Br8 Fe2 Li1 Sr1 (Cm) was studied in ML-r2SCAN+U+rVV10, where its electron DOS effective mass equals 12.5 m_e.
La3Tc7Pd2 (R-3m) was studied in ML-r2SCAN, where its electrical resistivity times electron mean free path (ρ·λ) for transport along the best axis equals 13.8 ×10⁻¹⁶ Ω m².